Surrogate-model predictions

Pm-3m YPt3(100) on Im-3m Na(110) by ML-estimated r2SCAN+rVV10 -> work of separation 2.03 J/m²
Ir(001) on YF3(010) (β-YF3 structure) by ML-estimated r2SCAN+rVV10 (remark: this method failed a lab check: a work of adhesion's change between two substrates) -> work of separation 0.48 J/m²
film of Sr4As2O (001) on Tl2PtCl6 (100) by ML-estimated r2SCAN+rVV10 -> work of separation 0.76 J/m²
film of AgGaTe2 (101) on CsCuO (110) by ML-estimated r2SCAN+rVV10 -> work of separation 0.34 J/m²
film of AlF3 (01-12) on ZrGeO4 (001) by ML-estimated r2SCAN+rVV10 -> work of separation 1.41 J/m²
film of TiSe2 (0001) on GaPO4 (0001) by ML-estimated r2SCAN+rVV10 (remark: this method failed a lab check: work of separation) -> work of separation 0.23 J/m²
film of VN (100) on Ni (110) by ML-estimated r2SCAN+rVV10 -> work of separation 2.99 J/m²
film of TiIr3 (111) on Mo5Ge3 (101) by ML-estimated r2SCAN+rVV10 -> work of separation 4.78 J/m²
film of Mo2GaC (0001) on HoTe (100) by ML-estimated r2SCAN+rVV10 -> work of separation 2.47 J/m²
film of In (101) on Pd2Ge (10-10) by ML-estimated r2SCAN+rVV10 -> work of separation 2.12 J/m²
film of Ni3Se2 (01-12) on TaB2 (10-11) by ML-estimated r2SCAN+rVV10 -> work of separation 1.47 J/m²
film of TiAl (001) on SrPd5 (0001) by ML-estimated r2SCAN+rVV10 -> work of separation 5.33 J/m²
film of SrNbO3 (100) on Cu (110) by ML-estimated r2SCAN+rVV10 -> work of separation 1.85 J/m²
Al3Sc (111) in contact with SnO (001) by ML-estimated r2SCAN+rVV10 (remark: this method failed a lab check: a work of adhesion's change between two substrates) -> work of separation 0.75 J/m²
film of MgPd (110) on LaCuO2 (01-12) by ML-estimated r2SCAN+rVV10 (remark: this method failed a lab check: work of separation) -> work of separation 1.06 J/m²
film of NdHg (110) on YB12 (110) by ML-estimated r2SCAN+rVV10 -> work of separation 3 J/m²
film of fcc Co (110) on CoGa3 (001) by ML-estimated r2SCAN+rVV10 -> work of separation 3.72 J/m²
film of Nd2O2Se (0001) on TiS2 (0001) by ML-estimated r2SCAN+rVV10 -> work of separation 0.56 J/m²
Fd-3m LaPt2(111) on P63/mmc RhTe(10-10) by ML-estimated r2SCAN+rVV10 -> work of separation 2.22 J/m²
film of NbC (100) on AgYTe2 (100) by ML-estimated r2SCAN+rVV10 (remark: this method failed a lab check: work of separation) -> work of separation 0.47 J/m²
film of ZrS (001) on TiW (100) [bcc (100)] by ML-estimated r2SCAN+rVV10 -> work of separation 2.28 J/m²
film of Hf (10-10) on hexagonal CuAlO2 (11-20) by ML-estimated r2SCAN+rVV10 (remark: this method failed a lab check: work of separation) -> work of separation 2.8 J/m²
film of ScPt3 (100) on Ta3Al2C (110) by ML-estimated r2SCAN+rVV10 -> work of separation 4.85 J/m²
film of CuGaTe2 (110) on PbZrO3 (100) by ML-estimated r2SCAN+rVV10 -> work of separation 0.62 J/m²